README: all listed values are machine-learned estimates of what the stated method would give and should not be cited as calculations or measurements. Some random noise has been added.

Property: neutral-state binding energy; system: crystalline InGaZnO4, with Ga and Zn ordered in rows containing a single Sc interstitial and Cr substituting for Zn as nearest neighbours; estimated HSE06 value: -0.8 eV.
According to estimated HSE06, the pair binding energy for the 1NN complex of a vacant Mg site with an extra B atom between lattice sites in MgO (remark: all defects neutral) equals 7.2 eV.
If estimated HSE06 is used for an adsorbed W atom and an added Pt atom on top of the layer side by side in monolayer MoSe2 (remark: all defects neutral), the resulting binding energy is 1.5 eV.
Note that the estimated HSE06 neutral-state binding energy for a defect pair in SrTiO3 (I4/mcm) with the Ca_Sr substitutional defect next to substitutional P on the O site is 0.78 eV.
In the estimated HSE06 description of polar orthorhombic HfO2 with interstitial Pd sitting right next to an interstitial O atom, the binding energy (neutral pair relative to its separate neutral parts, positive if bound) is 3.1 eV.
In the case of the first-neighbour pair formed by Br at a site normally held by S and a single S vacancy in bulk 2H-WS2, the defect binding energy (pair and separate parts all uncharged, positive means bound) from estimated HSE06 is 0.6 eV.
Note that the estimated HSE06 pair binding energy (energy of the isolated neutral defects minus that of the neutral pair) for the first-neighbour pair formed by substitutional Te on the As site and H on the As sublattice in InGaAs2 is about 0.6 eV.
The predicted neutral-pair binding energy for a single Si atom replacing Hf directly beside In substituting for Hf in monoclinic HfO2, using estimated HSE06, is about 0.7 eV.
The estimated HSE06 data give the binding energy (neutral pair relative to its separate neutral parts, positive if bound) for a vacancy left by a missing O atom immediately neighbouring a single Si atom replacing O in quartz-type GeO2 as 2.7 eV.
Estimated HSE06 binding energy (energy released when two neutral defects form a neutral pair) for zinc-blende AlAs containing a vacancy left by a missing As atom and one vanadium atom in an interstitial position as nearest neighbours: 2.7 eV.
For the defect binding energy (pair and separate parts all uncharged, positive means bound) of substitutional Ga on the Si site immediately neighbouring an extra Mn atom between lattice sites in ZrSiO4 (I41/amd), estimated HSE06 yields 5.7 eV.
Result for As occupying one Cd site next to an empty Cd lattice site in zinc-blende CdTe, estimated HSE06 level, neutral-pair binding energy: 1.45 eV.
Method: estimated HSE06; property: pair stabilization energy (energy saved by combining two neutral defects into a neutral complex); structure: hafnon, HfSiO4 with H substituting for O sitting right next to a single W atom replacing Si; value: 0.1 eV.
Checked the estimated HSE06 neutral-pair binding energy (positive when the pair is more stable than its separate neutral parts) for a complex of an added Cl atom on top of the layer and S on the Se sublattice at nearest-neighbour separation in monolayer MoSe2 and got about 0.7 eV.
For the binding energy (separated minus paired, all defects neutral) of an interstitial Ni atom as a nearest neighbour of one Al atom in place of a host Sr atom in SrTiO3, estimated HSE06 yields about 1.69 eV.
